# Learned estimates of DFT results for known or invented materials (not calculations)

ML-r2SCAN+rVV10 predicts that C3H5AgOSe2 in P21/c has a rigidity modulus of 7 GPa.
ML-r²SCAN predicts that Ca3P5 in P-62m has a rigidity modulus of 36 GPa.
ML-r²SCAN gives Rb2HgSiSe4 in I-42m a rigidity modulus of 12 GPa.
ML-r²SCAN gives RhTi4N3 in I4mm a rigidity modulus of 124 GPa.
ML-r2SCAN+rVV10 gives Ba6TbY3In2Te15 in Ama2 a rigidity modulus of 19 GPa.
ML-r2SCAN+rVV10 predicts that MgAuBi in P63/mmc has a rigidity modulus of 12 GPa.
ML-GGA-PBEsol gives RhPdBe2 in Fm-3m a rigidity modulus of 116 GPa.
ML-r2SCAN+U gives MgMn2O3 in P-3m1 a rigidity modulus of 84 GPa.
ML-r2SCAN+rVV10 gives NiH6C4O6 in P21/c a rigidity modulus of 16 GPa.
ML-r²SCAN predicts that Ti3Os4Al in I4/mmm has a rigidity modulus of 138 GPa.
ML-r2SCAN+rVV10 predicts that Mg9In4Ga2S18 in P21/c has a rigidity modulus of 24 GPa.
ML-r2SCAN+rVV10 predicts that Cu3Ir in P63/mmc has a rigidity modulus of 62 GPa.
ML-r²SCAN gives Ca2NiPdH6 in Fm-3m a rigidity modulus of 46 GPa.
ML-r²SCAN predicts that YNi2Au3 in Imm2 has a rigidity modulus of 48 GPa.
ML-r²SCAN gives LaPtGe2 in Immm a rigidity modulus of 56 GPa.
ML-r²SCAN gives CaBi2O4 in P21 a rigidity modulus of 18 GPa.